Surrogate-model predictions

[surrogate HSE] InGaZnO4 in P2/m, B on Ga's site next to Zn on Ga's site, an ordered alloy: association energy (neutral pair from neutral constituents, positive means attraction) = 0.38 eV
[ML-estimated HSE] sinoite (N₂OSi₂), C_N–Cd_Si complex: association energy ((C_N–Cd_Si)²⁻ from C_N⁰ + Cd_Si²⁻, positive means attraction) = 0.01 eV
[ML-HSE] alpha-quartz SiO2 in P3221, As on Si's site next to Se on O's site: association energy ((As_Si–Se_O)⁻ from As_Si⁻ + Se_O⁰, positive means attraction) = 1.16 eV
[ML-predicted HSE] zinc-blende InP in F-43m, B on In's site next to S on P's site: association energy ((B_In–S_P)⁺ from B_In⁰ + S_P⁺, positive means attraction) = -0.06 eV
[ML-HSE] monoclinic HfO₂, Ba_Hf–Kᵢ complex: association energy (n-type limit, EF = Ec, positive means attraction) = 0.47 eV
[surrogate HSE] OZn, Re_Zn–V_O complex: association energy (neutral pair from neutral constituents, positive means attraction) = 0.19 eV
[ML-HSE] MgO, Hf_Mg–V_O complex: association energy (neutral pair from neutral constituents, positive means attraction) = 0.94 eV
[estimated HSE] wurtzite GaN in P63mc, Y on Ga's site next to interstitial N: association energy (n-type limit, EF = Ec, positive means attraction) = 0.52 eV
[ML-estimated HSE] monoclinic ZrO2 in P21/c, interstitial F next to interstitial K: association energy ((Fᵢ–Kᵢ)⁰ from Fᵢ⁻ + Kᵢ⁺, positive means attraction) = 0.66 eV
[ML-predicted HSE] zinc-blende ZnSe in F-43m, B on Zn's site next to La on Zn's site: association energy (neutral pair from neutral constituents, positive means attraction) = 0.77 eV
[ML-estimated HSE] CdTe, F_Te–Hᵢ complex: association energy (neutral pair from neutral constituents, positive means attraction) = 1.78 eV
[ML-estimated HSE] rutile O₂Sn in #136, Ga_Sn–Mg_Sn complex: association energy ((Ga_Sn–Mg_Sn)⁰ from Ga_Sn⁰ + Mg_Sn⁰, positive means attraction) = 1.05 eV